Values estimated by a neural network for known or invented materials

Task: estimate the ML-r2SCAN result for Na2Nb4ZnMoO15 (space group P1) (remark: without LO-TO splitting).
Answer: ω_max(Γ) 966 1/cm

Task: estimate the ML-r2SCAN+rVV10 result for BaAg2SiS4 (space group I222) (remark: without LO-TO splitting).
Answer: ω_max(Γ) 508 1/cm

Q: What does ML-r2SCAN+U give for Zn4OF6 (space group P42/nmc) (remark: without LO-TO splitting)?
A: The ω_max(Γ) is 581 1/cm.

Q: What does ML-r2SCAN give for PdRh7 (space group Fm-3m) (remark: without LO-TO splitting)?
A: The ω_max(Γ) is 233 1/cm.

Task: estimate the ML-r2SCAN+U result for Cu2MnF6 (space group P-3) (remark: without LO-TO splitting).
Answer: ω_max(Γ) 499 1/cm

Q: What does ML-r2SCAN give for Pr3ZrAs2F7 (space group R3m) (remark: without LO-TO splitting)?
A: The ω_max(Γ) is 444 1/cm.

Q: What does ML-r2SCAN+rVV10 give for Ge(NO3)2 (space group P21/c) (remark: without LO-TO splitting)?
A: The ω_max(Γ) is 1529 1/cm.

Task: estimate the ML-r2SCAN result for thallium metavanadate (space group Pbcm) (remark: without LO-TO splitting).
Answer: ω_max(Γ) 974 1/cm

Q: What does ML-r2SCAN give for GeSb(PO4)3 (space group P21) (remark: without LO-TO splitting)?
A: The ω_max(Γ) is 1275 1/cm.

Task: estimate the ML-r2SCAN result for CsCuO2 (space group Cmcm) (remark: without LO-TO splitting).
Answer: ω_max(Γ) 675 1/cm

Q: What does ML-r2SCAN give for ThCoPtS4 (space group R-3) (remark: without LO-TO splitting)?
A: The ω_max(Γ) is 382 1/cm.

Q: What does ML-r2SCAN give for GeRh8Au3 (space group P-6m2) (remark: without LO-TO splitting)?
A: The ω_max(Γ) is 249 1/cm.

Task: estimate the ML-r2SCAN result for CaGe2B2O8 (space group Pnma) (remark: without LO-TO splitting).
Answer: ω_max(Γ) 1173 1/cm

Q: What does ML-r2SCAN+rVV10 give for MnNaF6 (space group P21/c) (remark: without LO-TO splitting)?
A: The ω_max(Γ) is 696 1/cm.

Task: estimate the ML-r2SCAN result for AsVO5 (space group P212121) (remark: without LO-TO splitting).
Answer: ω_max(Γ) 1053 1/cm

Q: What does ML-r2SCAN give for Ga5As3Te2S (space group Pmm2) (remark: without LO-TO splitting)?
A: The ω_max(Γ) is 342 1/cm.

Q: What does ML-r2SCAN give for Nd4Os6O19 (space group I23) (remark: without LO-TO splitting)?
A: The ω_max(Γ) is 747 1/cm.

Q: What does ML-r2SCAN give for copper monoselenide (space group P42/mbc) (remark: without LO-TO splitting)?
A: The ω_max(Γ) is 247 1/cm.

Q: What does ML-r2SCAN give for Ni2VO3(PO4) (space group Cm) (remark: without LO-TO splitting)?
A: The ω_max(Γ) is 1083 1/cm.

Task: estimate the ML-r2SCAN result for Ca(PF6)F (space group P-1) (remark: without LO-TO splitting).
Answer: ω_max(Γ) 883 1/cm

Task: estimate the ML-r2SCAN0 result for RbYHf2O6 (space group P2/m) (remark: without LO-TO splitting).
Answer: ω_max(Γ) 786 1/cm

Task: estimate the ML-r2SCAN result for CeVFeTe4 (space group C2/m) (remark: without LO-TO splitting).
Answer: ω_max(Γ) 216 1/cm

Task: estimate the ML-r2SCAN result for Rb3LiIn3AsO9 (space group Pmm2) (remark: without LO-TO splitting).
Answer: ω_max(Γ) 751 1/cm

Task: estimate the ML-r2SCAN result for MgZrTi2Ni2O9 (space group P-1) (remark: without LO-TO splitting).
Answer: ω_max(Γ) 746 1/cm